Predictions of a model fitted to DFT for materials that may not exist (not first-principles results)

CaBa2C6O6N6 [R-3] by ML-HSE06 => estimated bandgap 6.0 eV
TiGeO4 [F-43m] by ML-HSE06 => estimated bandgap 6.1 eV
Pb3Rb4Se3S3 [C2/c] by ML-HSE06+D3 => estimated bandgap 1.5 eV
Bi2TbO4Cl [R3] by ML-DD-RSH-CAM with spin-orbit coupling (remark: 4f levels left out) => estimated bandgap 3.6 eV
Cu2BiLaO2Se2 [P4mm] by ML-HSE06 => estimated bandgap 1.1 eV
Al2IrO5 [P-1] by ML-HSE06 => estimated bandgap 1.3 eV
La2BaTe4 [Pnma] by ML-G0W0 with spin-orbit coupling => estimated bandgap 1.8 eV
MoSn3O9 [P-1] by ML-HSE06 => estimated bandgap 2.9 eV
AgLaSr2Te4 [P2/m] by ML-HSE06 => estimated bandgap 1.3 eV
C10H15NSe [P4/mnc] by ML-HSE06 => estimated bandgap 3.9 eV
Rb2SeCl6 [Fm-3m] by ML-HSE06 => estimated bandgap 3.2 eV
OsNiHgS6 [P312] by ML-HSE06 => estimated bandgap 0.1 eV
Ga2Cu2Te3S [C2] by ML-HSE06 => estimated bandgap 1.5 eV
GeS2 [P2/m] by ML-HSE06 => estimated bandgap 2.6 eV
H26C24S6O5 [Pna2_1] by ML-HSE06 => estimated bandgap 3.1 eV
Rh3AgLi4F12 [Im-3] by ML-HSE06 => estimated bandgap 2.9 eV